Machine-learning estimates for real and hypothetical materials (not calculations)

## trigonal Ca3Ga3Ge2SbTe14 (P321), (11-22) facet
ML-PBEsol results
VBM depth below vacuum: 5.14 eV

## tetragonal Al2SeS2 (I4_1md), (110) facet
ML-r²SCAN+rVV10 results
VBM depth below vacuum: 6.08 eV